These calculated values have been blurred a little, so none is exact.

The short answer is that the approximate r2SCAN+rVV10 with HSE06 band edges electron barrier from the lower sheet into the upper for MgAl2Se4 on WSi2N4 is -0.65 eV.
In the case of a bilayer with HfSeS on top of GeSe, the electron barrier from the lower sheet into the upper from approximate r2SCAN+rVV10 with HSE06 band edges is about -1.10 eV.
With approximate r2SCAN+rVV10 with HSE06 band edges, the electron barrier from the lower sheet into the upper for a bilayer with SnS on top of MoTe2 is 1.2 eV.
The electron barrier from the lower sheet into the upper that approximate r2SCAN+rVV10 with HSE06 band edges assigns to a bilayer with GeS on top of HfS2 is about 1.89 eV.
The approximate r2SCAN+rVV10 with HSE06 band edges data give the electron barrier from the lower sheet into the upper for a bilayer with W0.25Mo0.75Te2 on top of HfSe2 as 1.2 eV.
For a bilayer with WSe2 on top of BiTeI, approximate r2SCAN+rVV10 with HSE06 band edges gives the electron barrier from the lower sheet into the upper as about 2.29 eV.
Applied to a bilayer with MgI2 on top of TiNBr, approximate r2SCAN+rVV10 with HSE06 band edges gives the electron barrier from the lower sheet into the upper as about 2.86 eV.
The approximate r2SCAN+rVV10 with HSE06 band edges value of the electron barrier from the lower sheet into the upper for a bilayer with WSSe on top of GaTe is 0.05 eV.
For the electron barrier from the lower sheet into the upper of a bilayer with CaFI on top of HfS2, approximate r2SCAN+rVV10 with HSE06 band edges yields about 2.94 eV.
Estimated electron barrier from the lower sheet into the upper for a bilayer with MoSi2N4 on top of BiTeCl (approximate r2SCAN+rVV10 with HSE06 band edges): about 1.67 eV.
The table lists the approximate r2SCAN+rVV10 with HSE06 band edges electron barrier from the lower sheet into the upper for a bilayer with WSi2N4 on top of MoSi2N4 as 0.75 eV.
According to approximate r2SCAN+rVV10 with HSE06 band edges, the electron barrier from the lower sheet into the upper for In2Se3-tet on SnSb2Te4 equals about 0.80 eV.
Question: For a bilayer with InOCl on top of LaOCl, what is the electron barrier from the lower sheet into the upper in approximate r2SCAN+rVV10 with HSE06 band edges? Answer: -2.4 eV.
The entry for a bilayer with CdBr2 on top of W0.25Mo0.75Se2 records the approximate r2SCAN+rVV10 with HSE06 band edges electron barrier from the lower sheet into the upper as -0.22 eV.
